Values estimated by a neural network for real and hypothetical materials (not calculations):

Calculations on the (010) surface of MgB2HC3 (space group Cm) (from the bulk band edges) with ML-DFT-r2SCAN yield an ionisation energy of 4.6 eV.
With ML-DFT-r2SCAN, we obtain for the (110) surface of GaTb3N4 (space group Pmn21) (from the bulk band edges) (remark: 4f levels left out) an ionisation energy of 3.2 eV.
Calculations on the (011) surface of LaY3Sc4O12 (space group Pm) (from the bulk band edges) with ML-DFT-r2SCAN yield an ionisation energy of 5.6 eV.
With ML-r2SCAN+rVV10, we obtain for BaCaGeTe₄ (10-1) (space group P2₁/m, monoclinic) (from the bulk band edges) an ionisation energy of 4.1 eV.
Calculations on CaF₁₆Mg₃Ni₄ (10-12) (space group P-3m1, trigonal) (from the bulk band edges) with ML-DFT-HSE06 yield an ionisation energy of 9.2 eV.
With ML-DFT-HSE06, we obtain for O₇Si₂Sr₃ (10-1) (space group P2₁/c, monoclinic) (from the bulk band edges) an ionisation energy of 6.9 eV.
With ML-DFT-r2SCAN, we obtain for AlO₅ScSr₂ (110) (space group Cmc2₁, orthorhombic) (from the bulk band edges) an ionisation energy of 5.0 eV.
With ML-DFT-r2SCAN, we obtain for Ba₂CeO₄ (112) (space group I4/mmm, tetragonal) (from the bulk band edges) an ionisation energy of 4.3 eV.
Calculations on barium indate (102) (space group I-42m, tetragonal) (from the bulk band edges) with ML-DFT-r2SCAN yield an ionisation energy of 4.1 eV.
Calculations on BiLi₃S₃ (011) (space group P2₁2₁2₁, orthorhombic) (from the bulk band edges) with ML-DFT-r2SCAN yield an ionisation energy of 5.6 eV.
Calculations on GeMnO₆Sn (100) (space group P4₂nm, tetragonal) (from the bulk band edges) with ML-r2SCAN+U yield an ionisation energy of 8.2 eV.
With ML-DFT-HSE06, we obtain for the (10-1) surface of AgSnTeO6 (space group C2/c) (from the bulk band edges) an ionisation energy of 7.9 eV.
Calculations on the (001) surface of Na2WS4 (space group Pnma) (from the bulk band edges) with ML-DFT-HSE06 yield an ionisation energy of 6.3 eV.
Calculations on Cs₂O₇Sc₄ (100) (space group P2₁/c, monoclinic) (from the bulk band edges) with ML-r2SCAN+U yield an ionisation energy of 3.1 eV.
Calculations on AgO₆TeV (10-10) (space group P-31c, trigonal) (from the bulk band edges) with ML-DFT-HSE06 yield an ionisation energy of 7.0 eV.
Calculations on Ca₃CuO₄ (010) (space group Pmn2₁, orthorhombic) (from the bulk band edges) with ML-DFT-r2SCAN yield an ionisation energy of 3.5 eV.
Calculations on the (101) surface of Sc14B6Pb7N18O17 (space group P-1) (from the bulk band edges) with ML-DFT-HSE06 yield an ionisation energy of 5.4 eV.
With ML-DFT-r2SCAN, we obtain for the (011) surface of Ga2Si2O7 (space group P-1) (from the bulk band edges) an ionisation energy of 8.7 eV.
With ML-r2SCAN+rVV10, we obtain for the (001) surface of Zn2Si2As3Sb (space group C2) (from the bulk band edges) an ionisation energy of 4.6 eV.
With ML-r2SCAN+rVV10, we obtain for Cl₂O₆Te (001) (space group C2/c, monoclinic) (from the bulk band edges) an ionisation energy of 8.2 eV.
Calculations on monoclinic Cr₂K₃NaO₈ (110) (from the bulk band edges) with ML-DFT-HSE06 yield an ionisation energy of 7.5 eV.
With ML-DFT-r2SCAN, we obtain for hafnium tungstate (10-13) (space group P-31c, trigonal) (from the bulk band edges) an ionisation energy of 9.4 eV.
Calculations on GeN₆Ti₂W (010) (space group Cc, monoclinic) (from the bulk band edges) with ML-DFT-HSE06 yield an ionisation energy of 6.2 eV.
With ML-r2SCAN+U, we obtain for BaCsF₆V (110) (space group Imma, orthorhombic) (from the bulk band edges) an ionisation energy of 4.5 eV.